These calculated values have been blurred a little, so none is exact.

The table lists the approximate PBE0 (−1/0) defect level above the top of the valence band for lanthanum at the hafnium position in monoclinic hafnium(IV) oxide as 1.16 eV.
We consider a pair made of yttrium at the hafnium position and a hydrogen interstitial in monoclinic HfZrO4 (hafnium zirconate) (Pc, ordered alloy structure), for which the approximate PBE0 (0/+1) defect level above the top of the valence band is about 1.3 eV.
This section concerns P on Si's site next to a vacancy of Zr in ZrSiO4 (I41/amd) (remark: the host may rearrange around P_Si–v_Zr(+2); a lower state of P_Si–v_Zr(+2) may be missing; the host may rearrange around P_Si–v_Zr(+1); P_Si–v_Zr can rearrange into a lower defect), whose (+1/+2) defect level above the top of the valence band in approximate DFT-r2SCAN is 0.44 eV.
For reference, the approximate DFT-r2SCAN (−1/0) defect level above the top of the valence band for a vacancy of Ge next to interstitial H in diamond-cubic Ge (Fd-3m) is 0.23 eV.
The approximate DFT-HSE06 prediction for the (+3/+5) defect level above the top of the valence band of a pair made of nitrogen at the oxygen position and niobium at the zirconium position in m-zirconium(IV) oxide (remark: N_O–Nb_Zr(+5) may not be converged) is about 0.97 eV.
Applied to a pair made of sulfur at the phosphorus position and tellurium at the phosphorus position in zinc-blende gallium monophosphide (remark: the host may rearrange around S_P–Te_P(0)), approximate DFT-HSE06 gives the (0/+2) defect level above the top of the valence band as about 1.83 eV.
Approximate DFT-r2SCAN predicts the (0/+1) defect level above the top of the valence band for P on Si's site next to S on Si's site in diamond cubic Si (Fd-3m) to be about 0.69 eV.
Approximate DFT-HSE06 | a pair made of germanium on a lattice site and a hydrogen interstitial in diamond cubic elemental silicon | (−1/+1) defect level above the top of the valence band | 0.8 eV
The value we adopt for the approximate DFT-HSE06 (+1/+2) defect level above the top of the valence band of Ti on In's site next to a vacancy of In in bixbyite In2O3 (Ia-3) (remark: the host may rearrange around Ti_In–v_In(+2); the host may rearrange around Ti_In–v_In(+1)) is about 0.3 eV.
In this work, the (+2/+3) defect level above the top of the valence band for C on O's site next to In on Hf's site in monoclinic HfO2 (P21/c) (remark: the host may rearrange around C_O–In_Hf(+2)) at the approximate DFT-r2SCAN level is 1.76 eV.
Modelling a vacancy of Zn next to a vacancy of Zn in wurtzite ZnO (P63mc) (remark: v_Zn–v_Zn(-4) may not be converged) with approximate DFT-HSE06, one finds that the (−4/−3) defect level above the top of the valence band is 2.65 eV.
For the (+1/+2) defect level above the top of the valence band for a pair made of boron at the gallium position and lithium at the gallium position in wurtzite gallium mononitride (P63mc) (remark: the host may rearrange around B_Ga–Li_Ga(+2); the host may rearrange around B_Ga–Li_Ga(+1)), the approximate DFT-r2SCAN value is about -1.09 eV.
We report the approximate DFT-HSE06 (−1/0) defect level above the top of the valence band for a pair made of magnesium at the silicon position and an oxygen interstitial in 4H-carborundum as 0.82 eV.
Result for a pair made of boron at the silicon position and hafnium at the silicon position in alpha-quartz silicon(IV) oxide (P3221) (remark: the host may rearrange around B_Si–Hf_Si(+1)), approximate DFT-HSE06 level, (0/+1) defect level above the top of the valence band: 0.02 eV.
In the case of a pair made of tantalum at the zirconium position and a hydrogen interstitial in m-zirconium(IV) oxide, the (0/+2) defect level above the top of the valence band from approximate DFT-HSE06 is 3.17 eV.
